Machine-learning estimates for possibly hypothetical materials (not simulated directly)

We ran ML-r²SCAN+U on Bi2 In1 Ni1 O6 (Pc, monoclinic) and found that its formation enthalpy is -1.38 eV per atom.
When BaRuPd2Ga4 (R-3m) is calculated with ML-r2SCAN, the formation enthalpy is -0.54 eV per atom.
When Bi4 Ge1 Sn3 Sr4 (Cm, monoclinic) is calculated with ML-r²SCAN+rVV10, the formation enthalpy is -0.61 eV per atom.
When Ag1 Pd1 Sc2 (P4/mmm, tetragonal) is calculated with ML-r2SCAN, the formation enthalpy is -0.59 eV per atom.
When Sr2Ca10FeAu7 (C2/m) is calculated with ML-r2SCAN, the formation enthalpy is -0.54 eV per atom.
When Bi1 Ga2 In9 Nb2 P2 (P4/mmm, tetragonal) is calculated with ML-r2SCAN, the formation enthalpy is -0.10 eV per atom.
When Al1 Be1 Hf1 Ir4 Sc1 (P4/mmm, tetragonal) is calculated with ML-r2SCAN, the formation enthalpy is -0.99 eV per atom.
We ran ML-r2SCAN on Sc3VPd3Pt9Au8 (P4/mmm) and found that its formation enthalpy is -0.55 eV per atom.